Estimates for ideal, clean interfaces

Calculations on SrTiN₂(001) with a TiN(100) overlayer with ML-estimated r2SCAN+rVV10 (remark: this method failed a lab check: work of separation) yield a W_sep of 0.76 J m⁻².

With ML-estimated r2SCAN+rVV10, we obtain for MoO₂(010) with a TiAl(101) overlayer (remark: this method has passed no lab check, and failed one on pairs that react) a W_sep of 3.61 J m⁻².

With ML-estimated r2SCAN+rVV10, we obtain for OsAl₂(110) with a TaNi₃(010) overlayer (remark: this method failed a lab check: work of separation) a W_sep of 4.43 J m⁻².

Calculations on RhSi(110) with a Be(0001) overlayer with ML-estimated r2SCAN+rVV10 (remark: this method has passed no lab check, and failed one on pairs that react) yield a W_sep of 2.58 J m⁻².

Calculations on Ca₃SnO(100) with a RhSi(100) overlayer with ML-estimated r2SCAN+rVV10 (remark: this method failed a lab check: work of separation) yield a W_sep of 1.54 J m⁻².

With ML-estimated r2SCAN+rVV10, we obtain for ThNi₂(10-10) with a Sr(10-10) overlayer a W_sep of 2.65 J m⁻².

Calculations on CuZn(110) on ZrSi(210) (FeB structure) with ML-estimated r2SCAN+rVV10 (remark: this method has passed no lab check, and failed one on pairs that react) yield a W_sep of 2.64 J m⁻².

Calculations on I4/mmm MoSi2(001) on P6/mmm YSi2(10-10) with ML-estimated r2SCAN+rVV10 yield a W_sep of 2.19 J m⁻².

With ML-estimated r2SCAN+rVV10, we obtain for Os(0001) on In2O3(11−20) (corundum structure) (remark: this method failed a lab check: a work of adhesion's change between two substrates) a W_sep of 1.96 J m⁻².

With ML-estimated r2SCAN+rVV10, we obtain for Mo₃B₂(110) with a FeAl₃Si₂(110) overlayer a W_sep of 4.41 J m⁻².

With ML-estimated r2SCAN+rVV10, we obtain for InSe(0001) [P6₃/mmc] with a TaN(11-20) [P-62m] overlayer (remark: this method failed a lab check: work of separation) a W_sep of 0.26 J m⁻².

With ML-estimated r2SCAN+rVV10, we obtain for LaCuOSe(101) with a Rb₂O(111) overlayer a W_sep of 1.05 J m⁻².

With ML-estimated r2SCAN+rVV10, we obtain for Pbam PbZrO3(001) on I4/mmm Ba3In2O6(001) a W_sep of 2.67 J m⁻².

Calculations on SrIn₂O₄(100) with a Cr(100) overlayer with ML-estimated r2SCAN+rVV10 (remark: this method failed a lab check: work of separation) yield a W_sep of 2.82 J m⁻².

With ML-estimated r2SCAN+rVV10, we obtain for Fm-3m Cu(100) on R-3m NaErS2(0001) (remark: this method failed a lab check: work of separation) a W_sep of 0.38 J m⁻².

Calculations on Sc₃InN(110) with a DyH₂(110) overlayer with ML-estimated r2SCAN+rVV10 yield a W_sep of 1.66 J m⁻².